Compound	Space group	Theory	Shear modulus [GPa]
cubic Cu<sub>2</sub>NbMn<sub>3</sub>O<sub>8</sub>	P4<sub>3</sub>32	ML-r2SCAN+U	44.8
monoclinic K<sub>3</sub>Y<sub>2</sub>SbTe<sub>6</sub>	C2/m	ML-r2SCAN+rVV10	19.6
monoclinic magnesium fluorozirconate (MgZrF<sub>6</sub>)	P2<sub>1</sub>/c	ML-r2SCAN+U	32.6
tetragonal In<sub>3</sub>Pr<sub>2</sub>O<sub>6</sub>	I4/mmm	ML-r²SCAN	32.8